Surrogate-model predictions

surrogate r2SCAN+rVV10 predicts that TiSi (001) deposited on Rb₂PtS₂ (011) (remark: this method failed a lab check: work of separation) has an ideal work of separation of 0.7 J/m^2.
surrogate r2SCAN+rVV10 predicts that PtGe₂ (101) deposited on NbO (100) has an ideal work of separation of 2.9 J/m^2.
surrogate r2SCAN+rVV10 gives Ca (110) deposited on CuScO₂ (112̄2) (remark: this method failed a lab check: work of separation) an ideal work of separation of 2.3 J/m^2.
surrogate r2SCAN+rVV10 predicts that a film of Ni (001) on PtSi (011) (MnP structure) (remark: this method has passed no lab check, and failed one on pairs that react) has an ideal work of separation of 3.7 J/m^2.